Surrogate-model predictions

We ran surrogate r²SCAN+rVV10 on NiSb (10-10) (P63/mmc) on a Nd2O2S (0001) (P-3m1) substrate (remark: this method failed a lab check: work of separation) and found that its work of separation is 0.5 J/m².